Neural-network predictions for known or invented materials.

When the (100) surface of TeMo2P3Se9 (Pm) is calculated with ML-r²SCAN+rVV10, the surface energy is 0.19 J/m².

We ran ML-r²SCAN on CaCd(AsO4)(OH) (P212121) and found that its B_0 is 83 GPa.

When C12H14N2O4S (Pc) is calculated with ML-HSE06, the optical dielectric constant is 2.76.

When CsRb4CuO2Se (#123) is calculated with ML-r²SCAN, the effective mass of electrons is 0.68 m_e.